Compound	Method	Remark	Density [g/cm³]
amorphous Hf–Al–Zr–O (16.5 at.% Hf, 10.2 at.% Al, 8.4 at.% Zr and 65 at.% O)	ML-r2SCAN+rVV10	a learned potential made the glass	7.03
amorphous Hf45Zr23Si18Al14 oxynitride with 39% N	ML-r2SCAN+rVV10	a learned potential made the glass	6.95
amorphous InSbTeS (atomic ratio In:Sb:Te:S = 17:8:65:10)	ML-r2SCAN+rVV10	a learned potential made the glass	5.62
amorphous Li–Ga–Si–O–N (25.7 at.% Li, 16 at.% Ga, 11.8 at.% Si, 18.6 at.% O and 27.9 at.% N)	ML-r2SCAN+rVV10	a learned potential made the glass	3.46
amorphous Hf–Al–Si–O–N (14.4 at.% Hf, 13.7 at.% Al, 9.9 at.% Si, 47.7 at.% O and 14.3 at.% N)	ML-r2SCAN+rVV10	a learned potential made the glass	5.85
amorphous Co66B30Hf4	ML-r2SCAN	a learned potential made the glass	8.65
amorphous Al–Si–Hf–La–O–N (24.1 at.% Al, 7.1 at.% Si, 4.7 at.% Hf, 3.6 at.% La, 50.8 at.% O and 9.7 at.% N)	ML-r2SCAN+rVV10	a learned potential made the glass	4.34
amorphous Si–Zr–Na–B–O (21.3 at.% Si, 10 at.% Zr, 1.7 at.% Na, 1.4 at.% B and 65.6 at.% O)	ML-r2SCAN+rVV10	a learned potential made the glass	3.07